Machine-learning estimates, not calculations

TiRe(100) (Pm-3m) on lead chlorofluoride (001) (P4/nmm) | ML-estimated r2SCAN+rVV10 (remark: this method failed a lab check: work of separation) | ideal work of separation (W_sep) 1.17 J/m2
BaNb4O6(001) (P4/mmm) on tantalum(100) (Im-3m) | ML-estimated r2SCAN+rVV10 | ideal work of separation (W_sep) 2.47 J/m2
SiGe(110) (F-43m) on antimony trisulfide (101) (Pnma) | ML-estimated r2SCAN+rVV10 | ideal work of separation (W_sep) 0.95 J/m2
RuAl(110) on N-ended TaN(0001) (tungsten carbide structure) | ML-estimated r2SCAN+rVV10 (remark: this method has passed no lab check, and failed one on pairs that react) | separation work 4.04 J/m2
scandium monosilicide (111) (Cmcm) on titanium diselenide (0001) (P-3m1) | ML-estimated r2SCAN+rVV10 | ideal work of separation (W_sep) 0.94 J/m2
Pnma Ir3Si4(100) on R-3m LaCuO2(01-12) | ML-estimated r2SCAN+rVV10 (remark: this method failed a lab check: work of separation) | ideal work of separation (W_sep) 2.36 J/m2
Pd(001) on MgF2(100) (rutile structure) | ML-estimated r2SCAN+rVV10 (remark: this method failed a lab check: a work of adhesion's change between two substrates) | separation work 0.45 J/m2
Ti5Se4(110) (I4/m) on strontium chloride (111) (Fm-3m) | ML-estimated r2SCAN+rVV10 (remark: this method failed a lab check: work of separation) | ideal work of separation (W_sep) 0.32 J/m2